Machine-learning estimates, not calculations

| compound | symmetry | case | functional | result |
|---|---|---|---|---|
| monoclinic gallia | - | zirconium at the gallium position adjacent to yttrium at the gallium position (ZrGa–YGa) | surrogate hybrid DFT (HSE06) | pairing energy for (Y_Ga-Zr_Ga)• formed from Y_Ga× + Zr_Ga• (energy released on pairing) 0.07 eV |
| α-aluminium oxide | R3̄c | scandium at the aluminum position adjacent to chlorine at the oxygen position (ScAl–ClO) | surrogate hybrid DFT (HSE06) | pairing energy for (Cl_O-Sc_Al)′′ formed from Cl_O′ + Sc_Al′ (energy released on pairing) 1.39 eV |
| wurtzite zinc(II) oxide | P6₃mc | yttrium at the zinc position adjacent to scandium at the zinc position (YZn–ScZn) | ML-hybrid DFT (HSE06) | pairing energy for (Sc_Zn-Y_Zn)•• formed from Sc_Zn• + Y_Zn• (energy released on pairing) -0.4 eV |
| 2H-aluminum nitride | - | hafnium at the aluminum position adjacent to bromine at the nitrogen position (HfAl–BrN) | ML-estimated hybrid DFT (HSE06) | pairing energy for (Br_N-Hf_Al)•• formed from Br_N• + Hf_Al• (energy released on pairing) 0.02 eV |
| 2H-tungsten disulphide | P6₃/mmc | tantalum at the tungsten position adjacent to germanium at the tungsten position (TaW–GeW) | surrogate hybrid DFT (HSE06) | pairing energy for (Ge_W-Ta_W)′′ formed from Ge_W′ + Ta_W′ (energy released on pairing) -0.51 eV |
| monoclinic HfO2 | P21/c | Be on Hf's site next to interstitial N | ML-hybrid DFT (HSE06) | pairing energy for (Be_Hf-Nᵢ)••• formed from Be_Hf× + Nᵢ••• (energy released on pairing) 3.23 eV |
| zinc-blende GaAs | F-43m | B on Ga's site next to W on Ga's site | ML-hybrid DFT (HSE06) | pairing energy for (B_Ga-W_Ga)• formed from B_Ga× + W_Ga• (energy released on pairing) 0.05 eV |
| cubic indium(III) phosphide | F4̄3m | fluorine at an interstitial site adjacent to oxygen at the phosphorus position (Fᵢ–O_P) | ML-estimated hybrid DFT (HSE06) | pairing energy for (O_P-Fᵢ)× formed from O_P• + Fᵢ′ (energy released on pairing) 1.23 eV |
| 4H-SiC | P63mc | O on C's site next to interstitial Cl | estimated hybrid DFT (HSE06) | pairing energy for Fermi level in the middle of the gap (energy released on pairing) 1.69 eV |
| beta-Si3N4 | P63/m | Ge on Si's site next to Zr on Si's site | ML-predicted hybrid DFT (HSE06) | pairing energy for (Ge_Si-Zr_Si)′′ formed from Ge_Si′′ + Zr_Si× (energy released on pairing) 0.65 eV |
| wurtzite gallium(III) nitride | P6₃mc | hafnium at the gallium position adjacent to cadmium at the gallium position (HfGa–CdGa) | estimated hybrid DFT (HSE06) | pairing energy for (Cd_Ga-Hf_Ga)× formed from Cd_Ga′ + Hf_Ga• (energy released on pairing) 0.56 eV |
| zinc-blende gallium(III) phosphide | - | tin at the gallium position adjacent to indium at the gallium position (SnGa–InGa) | ML-estimated hybrid DFT (HSE06) | pairing energy for (In_Ga-Sn_Ga)• formed from In_Ga× + Sn_Ga• (energy released on pairing) 0 eV |
| 2H-molybdenum(IV) sulfide | - | sulfur vacancy adjacent to scandium at the molybdenum position (VS–ScMo) | ML-predicted hybrid DFT (HSE06) | pairing energy for (Sc_Mo-V_S)′ formed from Sc_Mo′ + V_S× (energy released on pairing) 0.41 eV |
| HfZrO4 | Pc | Al on Hf's site next to Zn on Zr's site, an ordered alloy | estimated hybrid DFT (HSE06) | pairing energy for (Al_Hf-Zn_Zr)′′′ formed from Al_Hf′ + Zn_Zr′′ (energy released on pairing) 0.01 eV |
| cubic yttrium(III) oxide | - | zirconium at the yttrium position adjacent to carbon at the oxygen position (ZrY–CO) | surrogate hybrid DFT (HSE06) | pairing energy for neutral defects (energy released on pairing) 2.79 eV |
| cuprite dicopper oxide | - | copper vacancy adjacent to carbon at the copper position (VCu–CCu) | ML-estimated hybrid DFT (HSE06) | pairing energy for neutral defects (energy released on pairing) 1.99 eV |